Rough figures, taken from calculations and perturbed at random.

As for R-3m SrCeN2 (10-14) grown on Pnma Sr3GeO (010), the ΔE_c (film relative to the substrate) with approximate r²SCAN+rVV10 with HSE06 band edges comes out at -0.2 eV.
Going by approximate r²SCAN+rVV10 with HSE06 band edges, the ΔE_c (film relative to the substrate) for Pm-3m SrTiO3 (110) grown on Fm-3m Mg2Ge (111) should be -0.18 eV.
For the ΔE_c (film relative to the substrate) for Ibam SiSe2 (110) grown on C2/m In2Si2O7 (110), the approximate r²SCAN+rVV10 with HSE06 band edges value is -0.40 eV.
Turning to P4/nmm CaHBr (001) grown on Fm-3m MgO (100), the approximate r²SCAN+rVV10 with HSE06 band edges ΔE_c (film relative to the substrate) amounts to about -3.19 eV.
For R-3c LaAlO3 (0001) grown on P63/mmc MoS2 (0001), the ΔE_c (film relative to the substrate) at the approximate r²SCAN+rVV10 with HSE06 band edges level of theory is 2.13 eV.
System: P4/nmm SnO (001) grown on Fd-3m MgSc2S4 (100); functional: approximate r²SCAN+rVV10 with HSE06 band edges; ΔE_c (film relative to the substrate): about 0.1 eV.
In this work, the ΔE_c (film relative to the substrate) for Fm-3m Mg2Si (110) grown on Cmc21 Sr2Nb2O7 (010) at the approximate r²SCAN+rVV10 with HSE06 band edges level is -0.08 eV.
Next is I41/amd HfSiO4 (101) grown on Pa-3 RuTe2 (110), where approximate r²SCAN+rVV10 with HSE06 band edges puts the ΔE_c (film relative to the substrate) at 3.93 eV.
Turning to R3c BiFeO3 (11-20) grown on P-43m Cu3NbS4 (110), the approximate r²SCAN+rVV10 with HSE06 band edges ΔE_c (film relative to the substrate) amounts to 0.09 eV.
For the ΔE_c (film relative to the substrate) of Fm-3m ThO2(110) on Pnnm OsSb2(110), approximate r²SCAN+rVV10 with HSE06 band edges yields 3.1 eV.
The approximate r²SCAN+rVV10 with HSE06 band edges data give the ΔE_c (film relative to the substrate) for I41/amd ScVO4 (100) grown on P-4m2 InGaSb2 (100) [zincblende (110)] as about -0.48 eV.
In this work, the ΔE_c (film relative to the substrate) for P3121 Te (10-10) grown on C2/c Bi2Se3O10 (11-1) at the approximate r²SCAN+rVV10 with HSE06 band edges level is -1.1 eV.
In the approximate r²SCAN+rVV10 with HSE06 band edges description of Cmcm Ta3N5 (001) grown on P-3m1 Tm2O2S (0001) (remark: 4f levels left out), the ΔE_c (film relative to the substrate) is -1.48 eV.
The ΔE_c (film relative to the substrate) obtained with approximate r²SCAN+rVV10 with HSE06 band edges for Fm-3m SnTe (110) grown on P-4m2 Ga2AsP (112) [zincblende (110)] is about -0.90 eV.
Q: What is the approximate r²SCAN+rVV10 with HSE06 band edges ΔE_c (film relative to the substrate) for P-421m BaS3 (001) grown on P42/mnm SnO2 (100)? A: 2.91 eV.
